# ML estimates (not simulated directly)

[ML-r2SCAN] WAlLaO6 [P312, trigonal]: electronic permittivity = 4.19
[ML-HSE06+SOC] SiGe (Ge content 68.75%)/Si0.46875Ge0.40625Sn0.125 heterojunction, strained to GaAs (001) (remark: this method failed a lab check): electron barrier from the first layer into the second = -0.02 eV
[ML-r2SCAN+rVV10 with HSE06 band edges] Fm-3m BaSe(100) on Pnnm InS(100): valence offset (film less substrate) = 1.40 eV
[ML-r2SCAN] MnRh2Sb [P2_1/c, monoclinic]: estimated band gap = 0.00 eV
[ML-r2SCAN] Al4Co2Mn [R-3m, rhombohedral]: formation energy = -0.43 eV per atom
[ML-r2SCAN+rVV10 with HSE06 band edges] LaAsTe(001)/InP(111)A interface, fit 3: valence offset (film less substrate) = 0.54 eV
[ML-r2SCAN] Tm2TeO6 [P42/mnm], neutral O vacancy, O-rich: formation energy = 3.38 eV
[ML-r2SCAN with HSE06 band edges] PtMgBi2O6 [P2_1/c, monoclinic], antisite Pt on the Mg sublattice (PtMg) (remark: further charges may be stable): transition level above valence band (+1/0) = 1.80 eV
[ML-r2SCAN] fcc tin, dilute-limit S incorporation: heat of solution from its element = 0.14 eV
[ML-r2SCAN] Mg3Cu2 [P4/mmm]: bulk modulus = 63 GPa
[ML-r2SCAN+rVV10] NbMnSn4 [P6222], (11-20) surface: work function = 4.25 eV
[ML-r2SCAN with HSE06 band edges] Y3Si5/ZnO(10-10) (remark: this method failed a lab check): electron barrier = -0.36 eV
[ML-r2SCAN] (001)-oriented Ba3Ni3Ge6Pt2Rh surface [P4_2/mmc, tetragonal]: adsorption energy of C by r2SCAN = 3.84 eV
[ML-r2SCAN] HgCa2N [Cmcm, orthorhombic]: bulk modulus = 51.8 GPa
[an ML model of a dielectric-dependent hybrid+SOC] β-Al0.5In0.25Ga1.25O3/β-(Al0.375Ga0.625)2O3 heterojunction, strained to β-Al0.5Ga1.5O3 (001) (remark: this method failed a lab check): hole barrier from the first layer into the second = 0.15 eV
[ML-r2SCAN with HSE06 band edges] Sc2Ga2O5 [No. 46], Eu replacing Sc (remark: further charges may be stable): transition level above valence band (+1/0) = 0.62 eV
[ML-r2SCAN+U] Sn2FeBe2Y2O10 [P2_1/c, monoclinic]: shear modulus = 82 GPa
[ML-r2SCAN] (120)-oriented MoSr3N4 surface [Pmn2_1, orthorhombic]: ionization energy = 2.32 eV
[ML-HSE06+SOC] In0.75Ga0.25As0.9375Sb0.0625/In0.4375Al0.375Ga0.1875As0.75Sb0.25 heterojunction, strained to GaAs0.375Sb0.625 (001) (remark: this method failed a lab check): hole barrier from the first layer into the second = 0.03 eV
[ML-r2SCAN] Hf5O2N5 [C2/m, monoclinic]: bulk modulus = 247 GPa
[ML-HSE06+SOC] In0.375Al0.4375Ga0.1875P/In0.375Al0.625As0.6875Sb0.3125 on InP(001) (remark: this method failed a lab check): electron barrier from the first layer into the second = 0.24 eV
[ML-r2SCAN+rVV10 with HSE06 band edges] CoSi2(110) contact to ML WSi2N4 (remark: this method failed a lab check): electron barrier = 1.78 eV
[ML-r2SCAN] La3S5Al6 [Pmmn, orthorhombic]: formation energy = -1.32 eV per atom
[ML-r2SCAN+rVV10] TiC(100) contact to ML MoS2: unrelaxed work of separation = 0.47 J/m²